ML estimates for known or invented materials (not first-principles results)

Calculations on orthorhombic BaCaMgAsP [#36] (T = 300 K) with ML-r²SCAN+rVV10 yield a phonon thermal conductivity of the isotopically pure crystal of 2.89 W/mK. With ML-r²SCAN with HSE06's shift, we obtain for melt-quenched amorphous HfO2-TiO2-Al2O3 (molar ratio 75.7:16.2:8.1) (remark: a learned potential made the glass; this method failed a lab check) a predicted Tauc bandgap E_g of 4.32 eV. With ML-r²SCAN+rVV10 with HSE06 band edges, we obtain for I41md NbP(001) on C2/c LuNbO4(110) (remark: this method failed a lab check) an electron injection barrier of 1.00 eV. With ML-r²SCAN, we obtain for an isolated Ti solute atom in cubic Bi [#217] a ΔH_sol (elemental solute reference) of 0.91 eV. With ML-r²SCAN, we obtain for the orthorhombic TlAlF4(1 0 0) surface [#57] an ionization potential of 6.68 eV. Calculations on the In0.875Al0.125As0.6875P0.3125/AlAs0.375P0.625 heterojunction, (110) orientation, at the in-plane lattice constant of InP with ML-HSE06 + SOC (remark: this method failed a lab check) yield an E_c(AlAs0.375P0.625) - E_c(In0.875Al0.125As0.6875P0.3125) of 0.23 eV. With ML-r²SCAN, we obtain for a neutral europium vacancy in tetragonal Sr2Eu2SnF10 [#139] (europium chemical potential at its upper limit) an E_f of 3.82 eV. Calculations on melt-quenched amorphous Al2O3-doped GeO2 (2.6 mol% Al2O3) with ML-r²SCAN+rVV10 (remark: a learned potential made the glass) yield a density of 3.56 g/cm3. With ML-r²SCAN with hybrid band edges, we obtain for a film of amorphous Sc0.5Si0.5O0.39N0.91 on 4H-SiC (remark: a learned potential made the glass; this method failed a lab check) a conduction band discontinuity (Sc0.5Si0.5O0.39N0.91 relative to 4H-SiC) of 0.77 eV. Calculations on tetragonal La5CO4 [#87] with ML-r²SCAN yield a G of 66 GPa. Calculations on the tetragonal BaRhPdScPb(1 0 1) surface [#129] with ML-r²SCAN yield a vacuum work function of 2.58 eV. With ML-r²SCAN+rVV10, we obtain for amorphous Zn56Ge24In13Sb7 oxide (remark: a learned potential made the glass) an energy of formation from the elements of -1.67 eV per atom. With ML-r²SCAN+rVV10, we obtain for trigonal ordered SiSe0.5S1.5 [#156] a m_h* of 1.06 m_e. Calculations on MgNbO3 [P-3c1] with ML-r²SCAN yield a G of 86 GPa. With ML-r²SCAN+rVV10, we obtain for monoclinic ordered Sr2Ga4Te1.5Se1.5 [#9] a bulk modulus K of 43.9 GPa. With ML-r²SCAN+rVV10 with HSE06 band edges, we obtain for GaP(110) [F-43m] covered by Bi2SiO5(100) [Cmc21], fit 2 an E_v(Bi2SiO5) - E_v(GaP) of -2.26 eV. Calculations on Sn3GeTe3As2 [Cc] with ML-HSE yield a predicted energy band gap of 0.00 eV. With ML-r²SCAN, we obtain for IrTl on amorphous ZrO2 with 2 O/nm² between them (remark: a learned potential made the glass; this method failed a lab check) a Φ_m,eff of 4.52 eV. Calculations on the tetragonal LiHfGe2(1 0 1) surface [#129] with ML-r²SCAN yield a surface energy of 1.19 J/m^2. With ML-r²SCAN, we obtain for SiSeO3 [P21/m] a predicted energy band gap of 3.90 eV. Calculations on Ag(001) on Bi2O3(010) (bismite structure) with ML-r²SCAN+rVV10 with HSE06 band edges yield an electron injection barrier of 1.19 eV. With ML-r²SCAN+rVV10 with HSE06 band edges, we obtain for a Rh(100) [Fm-3m] contact to WSe2(0001) [P63/mmc] (remark: this method failed a lab check) an electron injection barrier of 0.73 eV. Calculations on orthorhombic RuPtS4 [#18] with ML-r²SCAN+rVV10 yield a predicted energy band gap of 0.49 eV. Calculations on orthorhombic Th2PN2H [#63] with ML-DD-r²SCANH with spin-orbit coupling yield a predicted energy band gap of 1.57 eV.